Learned estimates of DFT results for materials that may not exist.

ML-r²SCAN with HSE06 band edges run on Ni₂Si on an AlGaN₂ (101̄0) substrate (remark: this method failed a lab check) finished: Φ_Bn = 1.79 eV
ML-r2SCAN run on Sc₂Cu₅SnB₂(2 0 1) surface (space group P4/mbm) finished: γ_surf = 1.56 J/m^2